Cu2F8RbY (I422, No. 97)
functional: ML-r2SCAN
mn* parallel to the (001) plane: 25.1 m₀

AcCs3Nb2O8 (P-3m1, No. 164)
functional: ML-r2SCAN
mn* parallel to the (001) plane: 0.62 m₀